# Neural-network predictions for materials that may not exist

ML-r²SCAN+U gives the (01-15) face of mercury nickel oxide HgNi6O7 in P-3m1 a surface energy γ of 1.04 J m⁻².
ML-r2SCAN gives the (010) surface of Al4SnTe7 in Pmn21 a surface energy γ of 0.22 J m⁻².
ML-r2SCAN predicts that the (231) face of rhodium palladium germanide RhPdGe in Ima2 has a surface energy γ of 1.59 J m⁻².
ML-r2SCAN gives the (114) face of TiV2In intermetallic in P4_2/mmc a surface energy γ of 1.81 J m⁻².